Surrogate-model predictions

Compound; Space group; Case; Functional; Remark; Result
4H-SiC; -; one Sb atom in place of a host Si atom in the first coordination shell of a single O atom replacing Si; ML-estimated HSE06; shallow levels aren't counted; energy of the +2/+1 transition above the valence band top 0.44 eV
low quartz (SiO2); -; complex formed by a F atom occupying an O lattice site and a vanadium interstitial defect; ML-estimated DFT-HSE06; shallow levels aren't counted; transition level above valence band (-1/-2) 7.52 eV
monoclinic HfO2; P21/c; C on Hf's site next to P on Hf's site; ML-predicted HSE06; shallow levels aren't counted; ε(-3/-5) − E_V 5.25 eV
monoclinic Ga2O3; -; As_Ga-Re_Ga pair; ML-predicted HSE06; shallow levels aren't counted; (+3/+2) level measured from the valence band maximum 2.26 eV
monoclinic ZrO2; -; nearest-neighbor pair of interstitial K and Sn in place of one Zr atom; ML-estimated HSE06; shallow levels aren't counted; +1/-1 level relative to the VBM 3.96 eV
tetragonal SrTiO3; I4/mcm; Ca substituting for Sr directly beside the Cu_Ti substitutional defect; ML-predicted HSE06; shallow levels aren't counted; location of ε(+1/0) above the valence band edge 0.41 eV
wurtzite AlN; P63mc; C on Al's site next to Lu on Al's site; ML-predicted HSE06; shallow levels aren't counted; location of ε(+1/0) above the valence band edge 3.77 eV
crystalline InGaZnO4, with Ga and Zn ordered in rows; -; nearest-neighbor pair of a Mn_i interstitial and Li at a Ga site; ML-estimated HSE06; shallow levels aren't counted; (+2/+1) level measured from the valence band maximum 1.11 eV
2H-WS2; P63/mmc; La on W's site next to Nb on W's site; estimated HSE06; shallow levels aren't counted; ε(-2/-3) above the valence band maximum 1.41 eV
α-SnO; P4/nmm; Al on Sn's site next to B on Sn's site; surrogate HSE06; shallow levels aren't counted; +2/+1 thermodynamic level (from VBM) 0.12 eV
bulk 2H-WSe2; -; Ca_W-Mo_W pair; ML-HSE06; shallow levels aren't counted; -1/-2 thermodynamic level (from VBM) 0.74 eV
cubic BN; -; complex of Li at a B site and a Si_N substitution; estimated HSE06; shallow levels aren't counted; ε(0/-1) − E_V 2.58 eV
hexagonal La2O3; -; complex of substitutional Br on the O sublattice and In on the La site; ML-HSE06; shallow levels aren't counted; E(+3/+1) − E_VBM 0.52 eV
Hf0.5Zr0.5O2 in hafnia's polar orthorhombic form, with Hf and Zr in alternate (001) planes; -; N on O's site next to a vacancy of Zr; ML-predicted HSE06; shallow levels aren't counted; transition level above valence band (-3/-5) 3.03 eV
rhombohedral LaAlO3; R-3c; Ga on the O site next to a P_La substitution; surrogate HSE06; shallow levels aren't counted; (+3/+1) level measured from the valence band maximum 2.79 eV
2H-MoS2; -; Mo vacancy next to a Co_i interstitial; ML-estimated HSE06; shallow levels aren't counted; E(-1/-2) − E_VBM 0.96 eV
wurtzite GaN; P6_3mc, #186; interstitial vanadium atom adjacent to an interstitial Fe atom; surrogate HSE06 hybrid DFT; shallow levels aren't counted; trap level Et − Ev (3+/2+) 1.51 eV
sapphire (Al2O3); -; F at an O site paired with a Na interstitial; surrogate HSE06; shallow levels aren't counted; ε(+2/0) referenced to the valence band edge 6.62 eV
c-In2O3; -; nearest-neighbor pair of Ca in place of one In atom and a Ca atom occupying an In site; surrogate HSE06; shallow levels aren't counted; -1/-2 thermodynamic level (from VBM) 1.41 eV
rutile GeO2; P42/mnm; gallium substituting for oxygen next to a La_Ge substitution; surrogate HSE06; shallow levels aren't counted; energy of the +4/+2 transition above the valence band top 1.52 eV
cubic BAs; F-43m; substitutional In on the B sublattice next to Li in place of one B atom; ML-estimated HSE06; shallow levels aren't counted; transition level above valence band (-1/-2) 1.03 eV
Si2N2O; Cmc21; interstitial Mn atom in the first coordination shell of Sn at a site normally held by Si; ML-predicted HSE06; shallow levels aren't counted; -2/-3 ionization level above the VBM 6.47 eV
diamond (C); -; nearest-neighbour configuration of a single Si atom replacing C and one N atom in an interstitial position; surrogate HSE06; shallow levels aren't counted; transition level above valence band (+1/0) 1.77 eV
ceria (CeO2); Fm-3m; Te at a site normally held by O with the V_Ce defect as its nearest neighbour; ML-estimated HSE06; shallow levels aren't counted; energy of the +6/+4 transition above the valence band top 0.31 eV
diamond cubic Si; Fd-3m; Ag on Si's site next to interstitial Cu; surrogate HSE06; shallow levels aren't counted; location of ε(0/-1) above the valence band edge 0.75 eV